Values estimated by a neural network for real and hypothetical materials (not simulated directly)

crystal & symmetry & case & functional & remark & result \\
\hline
tetragonal Mn2Ni8Pd2SN3 & I-4, No. 82 & - & ML-PBEsol & - & elastic shear modulus 62 GPa \\
cubic HfPdSn(100) on top of cubic SiC2N4(110) & - & - & ML-r²SCAN+rVV10 & this method failed a lab check & ideal work of separation 0.88 J/m² \\
hexagonal europium scandium nitride (Eu3ScN3) & P6_3/mmc, No. 194 & neutral N vacancy, at the N-rich extreme & ML-r2SCAN & - & E_form 3.06 eV \\
cubic CW2O8 & P2_13, No. 198 & - & ML-r2SCAN & - & E_form -1.91 eV/atom \\
triclinic Na3U3I8Br3Cl4 & P-1, No. 2 & - & ML-r²SCAN+U+rVV10 & - & mh 10.9 m₀ \\
triclinic potassium iron oxide (K2Fe7O14) & P-1, No. 2 & - & ML-r²SCANh & - & E_form -1.60 eV/atom \\
tetragonal CaIn4Pb5 intermetallic & P4/mmm, No. 123 & (100) face & ML-r2SCAN & - & E_surf 0.39 J/m² \\
stack of two ZrSeS monolayers & - & - & ML-r²SCAN+rVV10 & this method failed a lab check & W_sep 0.278 J/m² \\
yttrium oxide (110) covered by gold(111) & - & - & ML-r²SCAN+rVV10 with HSE06 band edges & - & electron Schottky barrier 3.31 eV \\
Si3As4 & P-43m & As vacancy & ML-HSE06 & further charges may be stable & (+1/0) CTL above the VBM 0.29 eV \\
(100) orthorhombic Cs3SbO4 surface & Pnma, No. 62 & from the bulk band edges & ML-r2SCAN & - & VBM depth below vacuum 4.71 eV \\
monoclinic gold vanadium silicide (AuV2Si3) & C2/m, No. 12 & - & ML-r2SCAN & - & r2SCAN plasma frequency 2.43 eV \\